Estimated by a model fitted to DFT

With estimated r2SCAN+rVV10, we obtain for P6/mmm YCo5(11-21) on Cmcm Pd3S(110) a W_sep of 3.53 J/m².